Sr(111)/NaCl(001) (rock salt structure)
functional: ML-r2SCAN+rVV10
interfacial distance: 3.28 Å

Rh4InGe2 (rhodium indium germanide) (space group R-3m)
functional: ML-r2SCAN meta-GGA
Fermi-level density of states: 0.297 per eV per atom

MnBeSe2 (manganese beryllium selenide) (space group Pna21)
functional: ML-r2SCAN meta-GGA
square of the maximum thickness-mode electromechanical coupling factor: 0.19 %

ZrMg4Pt2 intermetallic (space group P42/mnm)
functional: ML-r2SCAN meta-GGA
worst-axis ρ0λ: 19.6 ×10⁻¹⁶ Ω m²

Ag2ZnSiTeSe3 (space group Cm)
functional: ML-r2SCAN+rVV10
vibrational Helmholtz energy A_vib at 298 K: -44 meV per atom

amorphous TiLiAlOx (Ti:Li:Al = 73:14:13)
functional: ML-r2SCAN+rVV10
remark: a learned potential made the glass
average coordination number of the cations: 5.36

Au8Sb8Zn8Sn7IrSe32 (space group C2)
functional: ML-r2SCAN+rVV10
modulus of the electron spin polarization P(EF): 5.8 %

BaMg2P2 (space group P-3m1)
functional: ML-r2SCAN with spin–orbit coupling
spin splitting of the valence band: 0.00 meV